Approximate values from a learned model for real and hypothetical materials:

[ML-r²SCAN] Ti2Co4Al3 in P-3m1: plasma frequency = 2.54 eV
[ML-r²SCAN+rVV10] BaGeSe₂ in C2/c: estimated band gap = 1.74 eV
[ML-r²SCAN] HfMn2NbMo2Pd20 in I4mm: bulk modulus = 189 GPa
[ML-r²SCAN] Cu₂PtS₆Se₄Y₁₂ in P2₁/c: estimated band gap = 0.00 eV
[ML-r²SCAN+D3] Ge₃₃Si₁₇Se₄₃S₇ glass (remark: a learned potential made the glass): formation energy = -0.18 eV/atom
[ML-r²SCAN+rVV10] Cu₃La₄Tb₈ in P4̄m2: bulk modulus = 43.1 GPa
[ML-HSE06 with spin–orbit coupling] Si0.25Ge0.75/Si0.96875Ge0.03125 on InP(001) (remark: this method failed a lab check): hole barrier from the first layer into the second = 0.37 eV
[ML-r²SCAN+rVV10 with HSE06 band edges] hexagonal CdSe(101̄0)/BeO(101̄0) heterointerface: valence offset (film less substrate) = 2.76 eV
[ML-r²SCAN, quasi-harmonic to first order] BaO₇Si₂Sr₂ in C2/c: mean linear thermal expansion at 300 K by r2SCAN = 11.9 10⁻⁶/K
[ML-r²SCAN] BaF₆Ru in P1̄: shear modulus = 24.3 GPa
[ML-HSE] Si₁₇Te₈₃ glass (remark: a learned potential made the glass): estimated gap without tail states = 1.42 eV
[ML-r²SCAN] La₆Ru₄Si₈TbTh₂ in P2₁/c: plasma frequency = 1.54 eV
[ML-r²SCAN+rVV10 with HSE06 band edges] P6/mmm YGa2(10-11) on Cmce Bi2TeO6(010) (remark: this method failed a lab check): electron barrier = 0.20 eV
[ML-r²SCAN+rVV10] La8As2O8Te in P61: shear modulus = 37.9 GPa
[ML-r²SCAN on a learned potential's paths] CrNbSe₆Sr₂ in C2/m, V_Sr migration, ion charge: 2, path: the easiest: migration barrier = 1.27 eV
[ML-HSE] O₄Rh₂Zn spinel, Ni_Rh defect (remark: further charges may be stable): transition level above valence band (+1/0) = 0.20 eV
[ML-r²SCAN with HSE06 band edges] TaAl₃/ZnO(101̄0) metal-semiconductor junction (remark: this method failed a lab check): electron barrier = -0.38 eV
[ML-r²SCAN+rVV10] amorphous Ti77Te15Nb8 oxide (remark: a learned potential made the glass): formation energy = -2.93 eV/atom
[ML-HSE] Y2Mn3Te3O18 in P321: estimated band gap = 3.94 eV
[ML-r²SCAN] RhY₃Zn₂ in Cmmm, yttrium–rhodium anti-site defect pair, charge: 0: energy to exchange two nearby atoms = 2.55 eV
[ML-r²SCAN] PdPt12Zn3 in P4/mmm: shear modulus = 74 GPa
[ML-r²SCAN] B₁₅Hg₄Na₅Pb₆ in Immm: shear modulus = 21.6 GPa
[ML-r²SCAN] amorphous S72La16B12 oxide (remark: a learned potential made the glass): static dielectric constant = 7.03
[ML-r²SCAN+rVV10] AsTe₃Tm₃ in P2₁/m: shear modulus = 31.9 GPa
[ML-HSE] AlZnPS4 in P21, (101) surface, from the bulk band edges: ionization energy = 6.85 eV
[ML-HSE] As₅Ba₃Cs₃Ga₂ in P1̄, (211̄)-oriented surface, from the bulk band edges: ionization energy = 2.75 eV
[ML-r²SCAN+rVV10 with HSE06 band edges] Ga₄InSb₅ in R3m, Mg_Ga defect (remark: further charges may be stable): transition level above valence band (0/-1) = 0.02 eV
[an ML model of a learned potential] amorphous Ge26Si9Se31Te34: density = 4.52 g/cm³
[ML-r²SCAN with HSE06 band edges] O₄SiZr in I4₁/a, Cl_O defect (remark: further charges may be stable): transition level above valence band (+1/0) = 5.06 eV
[ML-r²SCAN+rVV10] Re(101̄1) on top of AlSb(110) (remark: this method failed a lab check): work of separation = 2.85 J/m²
[ML-RPBE] Cu₂O₅SrZr in Amm2, (010)-oriented surface: adsorption energy of O by RPBE = 2.13 eV
[ML-r²SCAN] FeReSi in Ama2: plasma frequency = 1.72 eV